# Estimates from a network trained on simulations for possibly hypothetical materials

According to ML-DFT-r2SCAN, Li2Mg3Pt6S16 (P21, No. 4) has a direction-averaged phonon thermal conductivity of the isotopically pure crystal at 300 K from the Boltzmann transport equation with r2SCAN of 7 W/(m K).

According to ML-r2SCAN+rVV10, Cs3P3S18Se2Sn7 (Pnma, No. 62) (absolute temperature 300 K) has a monoisotopic lattice thermal conductivity of 0.4 W/(m K).

According to ML-DFT-r2SCAN, C11H19NO5 (P1, No. 1) (absolute temperature 300 K) has a monoisotopic lattice thermal conductivity of 1.4 W/(m K).

At the ML-r2SCAN+rVV10 level, ordered SnSe0.5S0.5 (Pmc21, No. 26) (temperature: 300) shows a direction-averaged phonon thermal conductivity of the isotopically pure crystal at 300 K from the Boltzmann transport equation with r2SCAN of 1.9 W/(m K).

According to ML-DFT-r2SCAN, Cs6GaInSb4 (P21/m, No. 11) (temperature: 300) has a direction-averaged phonon thermal conductivity of the isotopically pure crystal at 300 K from the Boltzmann transport equation with r2SCAN of 0.24 W/(m K).

At the ML-r2SCAN+rVV10 level, FrK2Cu3P2 (R-3m) (at 300 K) shows a monoisotopic lattice thermal conductivity of 1.2 W/(m K).

At the ML-DFT-r2SCAN level, CrGaO8Sb2 (Cmmm, No. 65) (absolute temperature 300 K) shows a monoisotopic lattice thermal conductivity of 30 W/(m K).

At the ML-DFT-r2SCAN level, OSSn (P213, No. 198) shows a direction-averaged phonon thermal conductivity of the isotopically pure crystal at 300 K from the Boltzmann transport equation with r2SCAN of 4 W/(m K).

At the ML-DFT-r2SCAN level, KB6As5 (C2/m) (temperature: 300) shows a direction-averaged phonon thermal conductivity of the isotopically pure crystal at 300 K from the Boltzmann transport equation with r2SCAN of 4 W/(m K).

According to ML-DFT-r2SCAN, GdB3Au12O16 (C2/c) has a direction-averaged phonon thermal conductivity of the isotopically pure crystal at 300 K from the Boltzmann transport equation with r2SCAN of 3.2 W/(m K).

According to ML-r2SCAN+U, ZnTiO3 (R3c) (at 300 K) has a monoisotopic lattice thermal conductivity of 5 W/(m K).

According to ML-DFT-r2SCAN, Cu2ZnF6 (Pnnm) (at 300 K) has a monoisotopic lattice thermal conductivity of 3.2 W/(m K).

According to ML-r2SCAN+rVV10, CuLiMgSe2 (P3m1, No. 156) has a direction-averaged phonon thermal conductivity of the isotopically pure crystal at 300 K from the Boltzmann transport equation with r2SCAN of 1.5 W/(m K).

According to ML-r2SCAN+rVV10, AgGaTe2 (P63/m, No. 176) (absolute temperature 300 K) has a monoisotopic lattice thermal conductivity of 0.8 W/(m K).

At the ML-r2SCAN+rVV10 level, Be7Mg3S2Se8 (P-1, No. 2) shows a direction-averaged phonon thermal conductivity of the isotopically pure crystal at 300 K from the Boltzmann transport equation with r2SCAN of 11 W/(m K).

According to ML-r2SCAN+rVV10, Sn5TeS4 (Cmc21) (temperature: 300) has a direction-averaged phonon thermal conductivity of the isotopically pure crystal at 300 K from the Boltzmann transport equation with r2SCAN of 1.3 W/(m K).

According to ML-r2SCAN+rVV10, Na2NiSe4Si (I-42m, No. 121) has a direction-averaged phonon thermal conductivity of the isotopically pure crystal at 300 K from the Boltzmann transport equation with r2SCAN of 0.9 W/(m K).

According to ML-DFT-r2SCAN, CaSnV2O8 (C2/c) (at 300 K) has a monoisotopic lattice thermal conductivity of 3.1 W/(m K).

According to ML-DFT-r2SCAN, Ba3Fr2Ge4Pb2S16Sr2 (I-42d, No. 122) (temperature: 300) has a direction-averaged phonon thermal conductivity of the isotopically pure crystal at 300 K from the Boltzmann transport equation with r2SCAN of 0.4 W/(m K).

At the ML-r2SCAN+rVV10 level, Mo2O52RhRu11 (I212121, No. 24) (absolute temperature 300 K) shows a monoisotopic lattice thermal conductivity of 1.3 W/(m K).

According to ML-r2SCAN+rVV10, ordered Al0.75Ga0.25N (Cm, No. 8) has a direction-averaged phonon thermal conductivity of the isotopically pure crystal at 300 K from the Boltzmann transport equation with r2SCAN of 157 W/(m K).

According to ML-r2SCAN+rVV10, Al2SeSi (I-42d, No. 122) (absolute temperature 300 K) has a monoisotopic lattice thermal conductivity of 20 W/(m K).

According to ML-DFT-r2SCAN, BiCs4O5Sb (P-1, No. 2) has a direction-averaged phonon thermal conductivity of the isotopically pure crystal at 300 K from the Boltzmann transport equation with r2SCAN of 0.5 W/(m K).

According to ML-DFT-r2SCAN, As6Se18Tl9Y7 (P-31m, No. 162) (absolute temperature 300 K) has a monoisotopic lattice thermal conductivity of 0.5 W/(m K).

At the ML-DFT-r2SCAN level, As8P4Si6W3 (C2/c, No. 15) (absolute temperature 300 K) shows a monoisotopic lattice thermal conductivity of 31 W/(m K).

At the ML-DFT-r2SCAN level, RbLiS2O7 (P-1) (at 300 K) shows a monoisotopic lattice thermal conductivity of 0.8 W/(m K).

According to ML-DFT-r2SCAN, CaZn2Si2O7·H2O (Aea2, No. 41) (absolute temperature 300 K) has a monoisotopic lattice thermal conductivity of 2.7 W/(m K).

According to ML-r2SCAN+U, NiO3SrZn (Pmmm, No. 47) (absolute temperature 300 K) has a monoisotopic lattice thermal conductivity of 7 W/(m K).

According to ML-DFT-r2SCAN, sodium metaniobate (R-3c, No. 167) (absolute temperature 300 K) has a monoisotopic lattice thermal conductivity of 4 W/(m K).

At the ML-r2SCAN+rVV10 level, KS2Tm (R-3m, No. 166) shows a direction-averaged phonon thermal conductivity of the isotopically pure crystal at 300 K from the Boltzmann transport equation with r2SCAN of 6 W/(m K).

At the ML-DFT-r2SCAN level, B2GeMgO6 (R-3, No. 148) (absolute temperature 300 K) shows a monoisotopic lattice thermal conductivity of 20 W/(m K).

At the ML-r2SCAN+rVV10 level, CsSnCl3 (Pm-3m) (at 300 K) shows a monoisotopic lattice thermal conductivity of 0.7 W/(m K).